Estimates, from a fitted model

Columns: ML-estimated highest zone-centre phonon frequency [cm-1]; ML-estimated bulk modulus [gigapascals]; ML-estimated Debye temperature [K]
C2/m SrZr(AsO4)2: 964 58 380
Sn6Y2Ca3BaO19: 753 170 527
As1.26Sb0.74O3: 808 21.0 245
Cu0.7Pd0.3Cl: 238 40.4 184
SrZrGe3O9: 911 103 430
ZnNa2S2: 330 34.9 309
Al2H9C12Cl4O5: 3304 11.2 257
Li2Fe(WO4)2: 891 114 402
LiCd2InHgTe5: 308 33.4 155
Ca0.93Eu0.07B6: 1313 158 799
GaF2: 600 34.0 269
Ce1.92Dy0.08O3: 478 115 358
V0.23Y0.69Sb0.92O4: 869 137 466
NaNdW2O8: 921 101 323
R-3m LiOPSe: 948 27.0 261
Cu1.8Se0.85S0.15 (#225): 276 80 204
NdGdTe3: 172 52 190
ZnGeAs1.94P0.06: 323 70 324
Sr2Mn0.82Ni0.18TeO6: 744 137 410
Li2ZrPSeN3: 957 91 472
FeLiSb (#129): 306 48.3 260
Hf0.99Zr0.01GeO4: 807 247 544
Dy2Nd2As2S11: 407 59 275
NbBr7: 304 10.1 124